Output of a DFT surrogate for materials that may not exist

When Va_N⁰ in Al2 Ca1 Ge1 N4 (space group I4̄2m) (N-rich) is calculated with ML-r²SCAN, the formation enthalpy is 3.79 eV.
When Va_K⁰ in K3 Lu1 O8 V2 (space group P3̄) (K-rich) is calculated with ML-r²SCAN, the formation enthalpy is 5.23 eV.